Surrogate-model predictions

With ML-estimated HSE06, we obtain for the La_Y-Sc_Y pair in bixbyite Y2O3 (remark: shallow levels aren't counted) a transition level above valence band (-1/-2) of 5.65 eV.
With surrogate HSE06, we obtain for Lu on Hf's site next to Na on Hf's site in polar orthorhombic HfO2 (remark: shallow levels aren't counted) a ε(-1/-2) referenced to the valence band edge of 1.29 eV.
With ML-estimated HSE06, we obtain for substitutional Zn on the Si site next to the Be-on-Si substitution in 4H-SiC (P63mc) (remark: shallow levels aren't counted) a transition level above valence band (-1/-2) of 0.87 eV.